Estimates for ideal, clean interfaces

formula & functional & interfacial work of separation [J/m^2] \\
\hline
Pm-3m HfRu(100) on Pm-3m ZrRu(100) & ML-r2SCAN+rVV10 & 7.02 \\
TaNi3(010)/mercury polonide (100) & ML-r2SCAN+rVV10 & 3.16 \\